Estimated by a model fitted to DFT

compound; method; remark; interfacial work of separation [J m⁻²]
cubic TaC (100)/orthorhombic Pb3O4 (100) interface; ML-estimated r2SCAN+rVV10; this method failed a lab check: work of separation; 2.33
P4/mbm Hf3Ge2(100) on Pa-3 MgTe2(100); ML-estimated r2SCAN+rVV10; this method failed a lab check: work of separation; 2.03